Rough figures, taken from calculations and perturbed at random

formula, system, functional, hopping barrier for long-range diffusion (along [0 1 0]) [eV]
Al2O3, "mobile interstitial Zn [0], θ-phase", approximate r2SCAN, 0.79